Estimated by a model fitted to DFT

Task: estimate the ML-estimated HSE06 result for the 1NN complex of one Ga atom in place of a host Y atom with interstitial Be in cubic Y2O3 (remark: shallow levels aren't counted).
Answer: ε(0/-2) above the valence band maximum 5.16 eV

Task: estimate the surrogate HSE06 result for the first-neighbour pair formed by the H interstitial and Sn substituting for Ga in zinc-blende GaSb.
Answer: binding energy (positive if they attract) (Sn_Ga(+1) + H_i(+1) → Sn_Ga–H_i(+2)) -0.23 eV